crystal & symmetry & case & functional & remark & ionization potential [eV] \\
\hline
ordered Zr$_{0.5}$Ti$_{0.5}$O$_2$ (011) & P2/c & from the bulk band edges & ML-HSE06 & - & 7.70 \\
GaSn$_2$Br$_5$ (211) & I4/mcm & from the bulk band edges & ML-r2SCAN+rVV10 & - & 6.28 \\
Cl6 Ir1 Rb2 & P3̄m1 & (0001) slab, from the bulk band edges & ML-HSE06 & - & 6.81 \\
Ag2PtCr2S6 & C2/m & (100) surface, from the bulk band edges & ML-HSE06 & - & 6.28 \\
IrPS (100) & P2$_1$/c & from the bulk band edges & ML-HSE06 & - & 6.30 \\
CdZn3(CN2)4 & Fm-3m & (210) surface, from the bulk band edges & ML-HSE06 & - & 6.51 \\
MgB$_2$C$_3$ (20$\bar{1}$) & C2/c & from the bulk band edges & ML-HSE06 & - & 4.69 \\
As$_2$Se$_2$S (100) & C2/m & from the bulk band edges & ML-HSE06 & - & 5.40 \\
LiYRuH$_6$ (210) & F$\bar{4}$3m & from the bulk band edges & ML-r²SCAN & - & 5.46 \\
La$_2$WO$_6$ (10$\bar{1}$) & P2/c & from the bulk band edges & ML-r²SCAN & - & 6.46 \\
AlInFeSe$_4$ (001) & P4mm & from the bulk band edges & ML-HSE06 & - & 6.22 \\
MgNb2O6 & C2/c & (110) surface, from the bulk band edges & ML-HSE06 & - & 8.73 \\
BaWO4 & I41/a & (211) surface, from the bulk band edges & ML-r²SCAN & - & 7.48 \\
palmierite-type Sr$_3$V$_2$O$_8$ (0001) & - & from the bulk band edges & ML-HSE06 & - & 5.48 \\
C12H12NaO12Sm & C2221 & (100) surface, from the bulk band edges & ML-HSE06 & 4f levels left out & 6.67 \\
LiNdSe$_2$ (01$\bar{1}$2) & R$\bar{3}$m & from the bulk band edges & ML-r2SCAN+rVV10 & 4f levels left out & 5.51 \\
NdPmF$_6$ (001) & I4/mcm & from the bulk band edges & ML-HSE06 & 4f levels left out & 10.41 \\
SiB$_3$ (013) & Imma & from the bulk band edges & ML-r²SCAN & - & 5.77 \\
C5H7N3O2S & P21/c & (012) surface, from the bulk band edges & ML-r²SCAN & - & 6.00 \\
BaSF (111) & C2/m & from the bulk band edges & ML-r²SCAN & - & 4.46 \\
Cd$_2$Si (111) & Fm$\bar{3}$m & from the bulk band edges & ML-HSE06 & - & 4.25 \\
CoAs2O6 & C2/m & (001) surface, from the bulk band edges & ML-HSE06 & - & 7.37 \\
AlBO$_3$ (01$\bar{1}$2) & R$\bar{3}$c & from the bulk band edges & ML-HSE06 & - & 9.71 \\
Cd4Te3S & R3m & (0001) surface, from the bulk band edges & ML-r2SCAN+rVV10 & - & 5.41 \\